However they are worded, all statements below give machine-learned estimates of the named method's results, not calculations or measurements. Some random noise has been added.

Next is a single Co interstitial at the junction of Re (hcp) and Ge(001) (remark: an idealized interface), where estimated r2SCAN puts the dopant segregation energy at -2.6 eV.
Checked the estimated HSE06 neutral-state binding energy for SiGe, ordered as zinc blende (the real alloy is random) containing the Cu interstitial and one S atom in place of a host Si atom as nearest neighbours and got 0.60 eV.
In the case of one Zn atom in an interstitial position and vanadium on the Ge sublattice in adjacent positions in the SiGe, ordered as zinc blende (the real alloy is random) lattice, the binding energy (energy released when two neutral defects form a neutral pair) from estimated HSE06 is about 1.2 eV.
The estimated HSE06 data give the defect-pair binding energy (all species neutral, positive for attraction) for one Pd atom in an interstitial position in the first coordination shell of a single Al interstitial in bulk 2H-MoS2 as about 0.86 eV.
In this work, the interface segregation energy for the Cl_i defect where amorphous In0.9P0.1O1.6 meets Si(001) (remark: an idealized interface; a learned potential made the glass) at the estimated r2SCAN level is -5.2 eV.
Density functional theory with estimated HSE06 puts the attachment energy (one extra neutral interstitial joining a neutral cluster, positive if bound) for one Sc atom in an interstitial position added to the vacancy-dopant cluster Sb4V in Si at 1.61 eV.
For a system consisting of an extra Pd atom between lattice sites trapped by a dopant-vacancy complex of composition NV in germanium (remark: all defects neutral), the estimated HSE06 interstitial-to-cluster binding energy is 3.31 eV.
Going by estimated HSE06, the pair dissociation energy (energy needed to split the neutral pair into isolated neutral defects) for a defect pair in zinc-blende AlAs with the P_As substitutional defect next to the Cu_i defect should be 0.5 eV.
Based on estimated r2SCAN, the interfacial segregation energy for the Ta interstitial at the boundary between SiGe(001) and a film of ScB2 (relaxed from COD 1510831) (remark: an idealized interface) is estimated at -2.5 eV.
For the N-on-S substitution next to one H atom in place of a host S atom in bulk 2H-WS2 (remark: all defects neutral), we find the estimated HSE06 defect-defect binding energy to be 0.4 eV.
